Surrogate-model predictions

estimated r²SCAN+rVV10 predicts that a TaB2(10-11) [P6/mmm]/MgO(100) [Fm-3m] junction (remark: this method failed a lab check: work of separation) has a work of separation of 0.8 J/m². estimated r²SCAN+rVV10 gives an AlAs(110) [F-43m]/Rb2SnCl6(110) [Fm-3m] junction a work of separation of 0.3 J/m². estimated r²SCAN+rVV10 predicts that an YAg(110) [Pm-3m]/Nb3Si2(100) [P4/mbm] junction has a work of separation of 2.9 J/m². estimated r²SCAN+rVV10 predicts that a NbP(103) [I4_1md]/Ta2Ni(211) [I4/mcm] junction has a work of separation of 4.2 J/m². estimated r²SCAN+rVV10 gives a ZrGe(001) [Pnma]/RuSi(110) [P2_13] junction (remark: this method failed a lab check: work of separation) a work of separation of 2.6 J/m². estimated r²SCAN+rVV10 gives Pm-3m Ni3Ge(100) on Fm-3m LiF(100) (remark: this method failed a lab check: work of separation) a work of separation of 0.6 J/m². estimated r²SCAN+rVV10 gives Fd-3m Bi2Ir2O7(110) on Pm-3m TbMg(110) a work of separation of 4.7 J/m². estimated r²SCAN+rVV10 gives a TaSi2(0001) [P6_422]/YbSi2(11-20) [P6/mmm] junction a work of separation of 2.4 J/m². estimated r²SCAN+rVV10 gives R-3 In6WO12(0001) on P63/mmc MoTe2(0001) a work of separation of 0.4 J/m². estimated r²SCAN+rVV10 predicts that the ZnAl2O4(001) (spinel type)–Cu(111) interface (remark: this method failed a lab check: a work of adhesion's change between two substrates) has a work of separation of 0.9 J/m². estimated r²SCAN+rVV10 predicts that a TbMg(100) [Pm-3m]/NbP(001) [I4_1md] junction has a work of separation of 3.4 J/m². estimated r²SCAN+rVV10 predicts that a ZrCoBi(110) [F-43m]/Si2CN4(100) [Aea2] junction has a work of separation of 1.4 J/m².